1. orthorhombic K3NaI4 (Cmmm, orthorhombic): ML-HSE06 estimated least direct gap with spin-orbit coupling 4.54 eV
2. monoclinic Ba5W2O9(O2) (C2/c, monoclinic): ML-r2SCAN Poisson ratio 0.333
3. orthorhombic Ge2ZnGa (Amm2, orthorhombic): ML-r2SCAN highest plasma frequency 6.85 eV
4. trigonal RaSc3As3 (P3m1, trigonal): ML-r2SCAN volume 26.3 Å³/atom
5. rhombohedral CaRaSe2 (R-3m, rhombohedral): ML-r²SCAN+rVV10 Young's modulus 64 GPa
6. rhombohedral LiAgSn2Br6 (R3, rhombohedral): ML-r²SCAN+rVV10 estimated least direct gap 3.05 eV
7. hexagonal LuCo4Si (P-6m2, hexagonal): ML-r2SCAN size of the spin polarisation at Fermi level 39.0 %
8. ZnCa2(VO4)2 (R-3m): ML-r²SCAN+SOC conduction spin splitting 0.0 meV
9. triclinic Ge22H13ClB2 (P-1, triclinic): ML-r²SCAN+rVV10 distance to the next conduction band 0.11 eV
10. monoclinic K2NiSnO4 (C2/c, monoclinic): ML-HSE06 estimated least direct gap 3.51 eV
11. orthorhombic BeGeAsP (I2_12_12_1, orthorhombic), Vac_{As}: ML-HSE06 (remark: further charges may be stable) transition level below conduction band (0/-1) 0.55 eV
12. orthorhombic AcTiPO2 (Cmcm, orthorhombic): ML-r2SCAN daylight through a 10 nm film 53.4 %